Estimated by a model fitted to DFT

Compound, Functional, Remark, Work of separation [J/m²]
MoO3 (100) covered by SrNbO3 (100), estimated r2SCAN+rVV10, this method failed a lab check: work of separation, 3.3
HfH2 (101) covered by Ti2O3 (0001), estimated r2SCAN+rVV10, -, 1.63